# Learned estimates of DFT results for possibly hypothetical materials (not simulated directly)

We ran ML-HSE06 hybrid DFT on As on In's site in In8PAs7 (space group F-43m) (remark: further charges may be stable) and found that its transition level above valence band (+1/0) is 0.51 eV.